Learned estimates of DFT results for possibly hypothetical materials (not calculations)

## Zr6CrB8N3 [R-3m]
ML-r2SCAN results
shear modulus G: 207 GPa

## Zr7Ga3 [C2/m]
ML-r2SCAN results
shear modulus G: 46.4 GPa

## cubic Ba$_4$P$_4$Sn [P-43n]
ML-r2SCAN+rVV10 results
shear modulus G: 21.7 GPa

## tetragonal Al$_6$Au$_2$Pt [I4/mcm]
ML-r2SCAN results
shear modulus G: 38.1 GPa

## monoclinic CuGa$_3$Pt [C2/c]
ML-r2SCAN results
shear modulus G: 43.6 GPa

## monoclinic BiGa$_4$InSb$_2$ [Cm]
ML-r2SCAN results
shear modulus G: 26.2 GPa

## Mg2Sc3ZnCu3 [P21/m]
ML-r2SCAN results
shear modulus G: 27.8 GPa

## rhombohedral HfInN$_6$Sc$_4$ [R-3m]
ML-r2SCAN results
shear modulus G: 140 GPa

## hexagonal B$_7$HoMo$_3$ [P-62m]
ML-r2SCAN results
shear modulus G: 199 GPa

## triclinic Co$_4$Ni$_7$Rh [P-1]
ML-r2SCAN results
shear modulus G: 97 GPa

## Na2Si2O5 [Pna21]
ML-r2SCAN results
shear modulus G: 31.7 GPa

## Fe9CrSn2 [P4/mmm]
ML-r2SCAN results
shear modulus G: 56 GPa